lithium orthovanadate (Li3VO4) (space group I-43m) / ML-DFT (r2SCAN) / estimated least direct gap: 3.4 eV
FrCa(CO3)F (space group P-6m2) / ML-DFT (r2SCAN) / estimated least direct gap: 4.9 eV
Ga2SiTe5 (space group Cmc21) / ML-GW (G₀W₀@r2SCAN) / estimated least direct gap: 1.4 eV
lithium yttrium bromide (Li3YBr6) (space group C2) / ML-r2SCAN+rVV10 / estimated least direct gap: 4.7 eV
La3TmCu4S8 (space group R-3m) / ML-hybrid DFT (HSE06) (remark: 4f levels left out) / estimated least direct gap: 2.6 eV
AgCoBrCl3 (space group P1) / ML-r2SCAN+U+rVV10 / estimated least direct gap: 0.7 eV
NaAuSe5 (space group Ibam) / ML-DFT (r2SCAN) / estimated least direct gap: 1.2 eV
Ba2Cd2O2TeS (space group P3m1) / ML-r2SCAN+rVV10 / estimated least direct gap: 1.2 eV